A fitted model's guesses for materials that may not exist (not simulated directly).

When amorphous As50Ta42Ti8 oxide is calculated with ML-r2SCAN (remark: a learned potential made the glass), the predicted gap with tail states is 3.4 eV.
When Sc4Mg3La3 (P4mm) is calculated with ML-r2SCAN, the energy of formation is 0.0 eV per atom.
When β-Ga2O3/β-(Al0.625Ga0.375)2O3, pseudomorphic on β-Al1.25Ga0.75O3(001) is calculated with an ML model of a dielectric-dependent hybrid+SOC (remark: this method failed a lab check), the electron barrier from the first layer into the second is 1.2 eV.
When amorphous 41.8Ga2O3·31.2ZnO·14.2SnO2·12.8ZrO2 is calculated with ML-r2SCAN+rVV10 (remark: a learned potential made the glass), the Young's modulus is 114 GPa.
We ran ML-RPBE on the (011) surface of Fe3Ga3Pd2 (P-1) and found that its adsorption energy of OH by RPBE is -0.2 eV.
We ran ML-r2SCAN on Cd2ScAsO6 (R3) and found that its hole mass is 4 m_e.
When a dilute Zn impurity in copper is calculated with ML-r2SCAN, the heat of solution from its element is -0.3 eV.
When Sr2NbVO6 (C2/m) is calculated with ML-r2SCAN+U, the hole mass is 6 m_e.
When C9H9BN6O3 (P63/m) is calculated with ML-r2SCAN+rVV10, the mean electron mass is 5 electron masses.
When Si2VMo2ReAl2 (C2) is calculated with ML-r2SCAN, the energy of formation is -0.4 eV per atom.
We ran ML-r2SCAN+rVV10 with HSE06 band edges on MgCN2(01-12) (R-3m) on top of Si(111) (Fd-3m), lattice match 3 and found that its valence offset (film less substrate) is -2.7 eV.
When the LiVSiO4(010) surface (Cmcm) (from the bulk band edges) is calculated with ML-HSE06, the ionization potential is 7.4 eV.
We ran ML-r2SCAN+rVV10 with HSE06 band edges on ZrSiSe(001) (P4/nmm) deposited on Te3SeO8(001) (P-1) (remark: this method failed a lab check) and found that its electron barrier is 1.6 eV.
When C13H8Cu2N3O4 (Cc) is calculated with ML-r2SCAN+rVV10, the hole mass is 14 m_e.
We ran ML-r2SCAN+rVV10 with HSE06 band edges on Ba2ZnAs2(110) (Ibam) on top of Lu2O3(100) (Ia-3) and found that its valence offset (film less substrate) is 3.8 eV.
We ran ML-r2SCAN+rVV10 on amorphous 31.6In2O3·52.9SnO2·15.4Ga2O3 (remark: a learned potential made the glass) and found that its Young's modulus is 118 GPa.
We ran ML-r2SCAN+rVV10 with HSE06 band edges on Sb(0001) (R-3m) deposited on MnPS3(001) (C2/m) (remark: this method failed a lab check) and found that its electron barrier is 0.6 eV.
We ran ML-r2SCAN on the Re2N(10-10) surface (P63/mmc) and found that its work function is 5.3 eV.
When KAlO2 (Fd-3m) is calculated with ML-r2SCAN, the mean electron mass is 0.5 electron masses.
When Ca12La8Ti3Cu13Pd10 (P-3m1) is calculated with ML-r2SCAN, the energy of formation is -0.4 eV per atom.
We ran ML-HSE06 on amorphous 27.3Al2O3·44.6SiO2·16.5Ta2O5·11.5TiO2 (remark: a learned potential made the glass) and found that its predicted gap with tail states is 4.6 eV.
We ran ML-r2SCAN+rVV10 on the CuHgTeBr(012) surface (Pmma) and found that its ionization potential is 5.2 eV.
When a film of TaB2 on GaN(000-1) is calculated with ML-r2SCAN with HSE06 band edges (remark: this method failed a lab check), the electron barrier is 0.9 eV.
When Ca3ZrTiO7 (P4/nmm) is calculated with ML-r2SCAN and r2SCAN+rVV10, the electronic permittivity is 4.2.